Machine-learning estimates, not calculations

We ran estimated HSE06 on the Ta_Hf-W_Hf pair in monoclinic HfO2 (P21/c) (remark: shallow levels aren't counted) and found that its transition level above valence band (+3/+2) is 2.63 eV.
When the Ba_Ge substitutional defect in the first coordination shell of the C-on-Ge substitution in Ge-I is calculated with estimated HSE06 (remark: shallow levels aren't counted), the thermodynamic charge transition level (0/-1) from the valence band is 0.5 eV.
We ran ML-estimated HSE06 on Ca on Si's site next to Mg on Si's site in α-quartz SiO2 (P3221) (remark: shallow levels aren't counted) and found that its thermodynamic charge transition level (0/-1) from the valence band is 2.96 eV.
We ran ML-estimated HSE06 on a complex of a boron atom occupying a silicon site and zirconium substituting for silicon in beta-Si3N4 (P63/m) (remark: shallow levels aren't counted) and found that its 0/-1 level relative to the VBM is 0.91 eV.
We ran ML-estimated HSE06 on As on C's site next to interstitial H in 3C-SiC (F-43m) (remark: shallow levels aren't counted) and found that its (+2/0) level measured from the valence band maximum is 1.16 eV.
When the nearest-neighbour configuration of Ag substituting for In and the Be-on-In substitution in bixbyite In2O3 is calculated with ML-predicted HSE06 (remark: shallow levels aren't counted), the location of ε(0/-1) above the valence band edge is 1.31 eV.
We ran estimated HSE06 on a complex of the Al monovacancy and Ga substituting for N at nearest-neighbour separation in w-AlN (remark: shallow levels aren't counted) and found that its energy of the +2/+1 transition above the valence band top is 1.65 eV.
We ran ML-predicted HSE06 on a vacant Ge site immediately neighbouring W on the Ge sublattice in quartz-type GeO2 (remark: shallow levels aren't counted) and found that its transition level above valence band (-1/-2) is 4.04 eV.
We ran ML-estimated HSE06 on a nearest-neighbor pair of Na at a Zn site and Na replacing a Zn atom in wurtzite ZnO (remark: shallow levels aren't counted) and found that its -1/-2 ionization level above the VBM is 0.49 eV.
When Zr on Mg's site next to interstitial Be in rock-salt MgO is calculated with ML-HSE06 (remark: shallow levels aren't counted), the transition level above valence band (+3/+2) is 4.22 eV.
When the 1NN complex of Mg substituting for B with Ti occupying one B site in hexagonal BN is calculated with ML-HSE06 (remark: shallow levels aren't counted), the transition level above valence band (+2/+1) is 0.28 eV.
When the 1NN complex of Sc on the W sublattice with one Nb atom in place of a host W atom in 2H-WS2 is calculated with estimated HSE06 (remark: shallow levels aren't counted), the transition level above valence band (-1/-2) is 0.41 eV.